Machine-learning estimates, not calculations

| Compound | Method | Remark | Work of separation [J/m²] |
|---|---|---|---|
| tetragonal Ta<sub>3</sub>B<sub>2</sub>(100) with a rhombohedral NiS(11-20) overlayer | surrogate r²SCAN+rVV10 | - | 3.32 |
| rhombohedral LaCuO<sub>2</sub>(01-12) with a hexagonal Si<sub>3</sub>N<sub>4</sub>(10-10) overlayer | surrogate r²SCAN+rVV10 | - | 1.75 |
| tetragonal LaOF(100) with a cubic Mo<sub>3</sub>Ga(110) overlayer | surrogate r²SCAN+rVV10 | this method failed a lab check: work of separation | 1.86 |
| Pnma IrSi(101) on Fm-3m CaTe(100) | surrogate r²SCAN+rVV10 | this method failed a lab check: work of separation | 0.74 |